## IrRh2Sb [P21/m, no. 11]
ML-r2SCAN results
volume-specific absorption cross-section σ_abs/V of a small sphere in H₂O (700–1350 nm): 3.4 μm²/μm³

## Pt5Ni4Mn [Pmmm, no. 47]
ML-r2SCAN results
volume-specific absorption cross-section σ_abs/V of a small sphere in H₂O (700–1350 nm): 3.7 μm²/μm³

## Ni6Fe18ZnHf24Ge18 [Immm, no. 71]
ML-r2SCAN results
volume-specific absorption cross-section σ_abs/V of a small sphere in H₂O (700–1350 nm): 4.6 μm²/μm³

## SmCo2Tc2P5 [Cmmm]
ML-r2SCAN results
volume-specific absorption cross-section σ_abs/V of a small sphere in H₂O (700–1350 nm): 5.7 μm²/μm³